compound  space group  method  bulk modulus K [GPa]
Al2MnNi9  #123  ML-r2SCAN meta-GGA  197
CuLa4Mn3O12  #2  ML-r2SCAN+U  166
C6N11P6Sr24  #12  ML-r2SCAN meta-GGA  44.5
V2GeSi3  P4mm  ML-r2SCAN meta-GGA  173
O17Zr12  #1  ML-r2SCAN meta-GGA  183
NRa3Tl  #25  ML-r2SCAN meta-GGA  19.2
Ac4Pt3Te  #194  ML-r2SCAN meta-GGA  65
C4Sc4Zr  #12  ML-r2SCAN meta-GGA  132